However they are worded, all statements below give machine-learned estimates of the named method's results, not calculations or measurements. Some random noise has been added.

In the ML-estimated r2SCAN description of the Co interstitial where HfSi (FeB type) meets SiGe(001) (remark: an idealized interface), the energy of segregation (dopant at the optimal interface site minus dopant in the semiconductor) is -2.95 eV.
The segregation energy (final minus initial energy as the dopant leaves the semiconductor interior for the best interface site) that ML-estimated r2SCAN assigns to the F interstitial placed at the YSb (rock salt)-on-Ge(001) interface (remark: an idealized interface) is -3.0 eV.
Property: segregation energy; system: the Y/Si(111) interface with the Sn_Si substitutional defect (remark: an idealized interface); ML-estimated r2SCAN value: -1.1 eV.
Turning to an interface between La4Rh3 and Si(111) containing interstitial W (remark: an idealized interface), the ML-estimated r2SCAN dopant segregation energy amounts to -1.8 eV.
Turning to the C49-TiSi2 (C49)/Ge(001) heterointerface hosting substitutional S (remark: an idealized interface), the ML-estimated r2SCAN bulk-to-interface segregation energy amounts to -3.5 eV.
ML-estimated r2SCAN predicts the interface segregation energy (lowest-energy interface site minus semiconductor bulk site) for an interstitial F atom at an interface site in the amorphous Al0.5Ca0.5O0.91N0.23/Si3Ge(001) stack (remark: an idealized interface; a learned potential made the glass) to be -3.0 eV.
The ML-estimated r2SCAN result for the interface segregation energy of one F atom in an interstitial position where amorphous Hf0.6Mg0.4O1.6 meets Si(001) (remark: an idealized interface; a learned potential made the glass) is -1.8 eV.
ML-estimated r2SCAN | an interstitial Fe atom where LaGe meets SiGe(001) (remark: an idealized interface) | bulk-to-interface segregation energy | -1.23 eV
Estimated bulk-to-interface transfer energy (dopant energy at the best interface site minus that in the semiconductor) for an extra H atom between lattice sites where TiSi (FeB type) meets Ge(110) (remark: an idealized interface) (ML-estimated r2SCAN): -1.3 eV.
Note that the ML-estimated r2SCAN segregation energy (negative when the best interface site is more stable than a site inside the semiconductor) for the Y3Ge5/Si(111) interface with the Ge-on-Si substitution (remark: an idealized interface) is about 0.04 eV.
Here the interface segregation energy (referenced to the dopant inside the semiconductor, negative if the best interface site attracts it) for Mo at an interstitial site located at the Si(110)/ScCo boundary (remark: an idealized interface) is given by ML-estimated r2SCAN as -2.4 eV.
ML-estimated r2SCAN | the Nb_i defect at the junction of Y5Ge3 and Si(111) (remark: an idealized interface) | bulk-to-interface transfer energy (dopant energy at the best interface site minus that in the semiconductor) | about -1.52 eV
Using ML-estimated r2SCAN, we find that the minimum segregation energy (interface minus semiconductor interior, at the most favourable site) for Te at a site normally held by Si at the interface between amorphous Al2Ti2O7 and Si(001) (remark: an idealized interface; a learned potential made the glass) is about -1.1 eV.
The table lists the ML-estimated r2SCAN best-site segregation energy for the V/SiGe(110) interface with the Nb_i defect (remark: an idealized interface) as -2.1 eV.
